Estimates, from a fitted model

Columns: ML-estimated volume per atom V₀ [Å³]; ML-estimated Debye θ [kelvin]
Li$_{4}$I$_{2}$O: 19.01 260
K$_{6}$TeO$_{6}$: 19.17 290
ScBi$_{2}$ClO$_{4}$ (P4/mmm, #123): 15.71 310
Mg$_{2}$B$_{2}$S$_{5}$: 18.16 380
Cs$_{2}$PdN$_{2}$: 26.3 150
TmEr$_{2}$IO$_{4}$: 17.07 280
Ba$_{2}$InSnO$_{6}$ (P2$_{1}$/c, #14): 14.37 460
Ga2Mo15Se19: 21.2 200
CdPb$_{5}$ON$_{6}$H$_{5}$Br: 16.24 180
AgTa$_{2}$P$_{2}$O$_{10}$: 13.67 380
YNbS$_{2}$O: 17.56 360
RbPbV$_{3}$O$_{9}$: 15.91 280
Co$_{0.6}$Sr$_{0.4}$TiO$_{3}$: 10.96 540
SmZr3H2O2F13: 12.43 330
Ga6Ni3Cu: 13.95 380
Pb$_{2}$Mn: 23.6 150
LiZnVH2Se5: 21.7 190
HoCdO3: 13.97 340
NiSnAu: 16.65 230
zinc metagermanate: 10.09 490
Mn9Zn4Bi9: 25.2 170
TbFeGa: 18.91 300
O14H14Cl6Sn: 12.67 240
Rb$_{5}$P$_{4.9}$Ba$_{0.1}$Se$_{12}$ (P-4, #81): 31.1 140